formula	symmetry	case	theory	remark	result
monoclinic Na3Sr5Nb4Co4Mg24	C2	(11-2)-oriented surface	ML-r²SCAN	-	surface energy γ 0.72 J/m²
KNdS2(0001) (R-3m) on an AlNbO4(001) (C2/m) substrate	-	-	ML-r2SCAN+rVV10 with HSE06 band edges	4f levels left out	band offset VBM(KNdS2) − VBM(AlNbO4) 4.64 eV
monoclinic InTaO4	C2/m	-	ML-r²SCAN	without LO-TO splitting	highest optical phonon frequency at Γ 915 cm^-1
monoclinic Fe3N4	C2/m	(20-1)-oriented surface	ML-RPBE	-	RPBE adsorption energy of C 3.11 eV